Neural-network predictions (not first-principles results):

* KFr2MoF6 [Fm-3m]: ML-HSE06 predicted band gap 3.89 eV
* InGaAs (In content 25%)/AlAs₀.₃₁₂₅P₀.₆₂₅Sb₀.₀₆₂₅ heterojunction on a (110) GaAs substrate: ML-HSE06 + spin-orbit coupling (remark: this method failed a lab check) hole barrier from the first layer into the second 0.72 eV
* La₆WO₁₂ [#148], La vacancy (V_La) diffusion, ion charge: 3, path: the easiest: ML-HSE06 on a learned potential's paths migration barrier 2.14 eV
* SrIrSi₂(110) surface [#63]: ML-r2SCAN surface energy 1.01 J/m2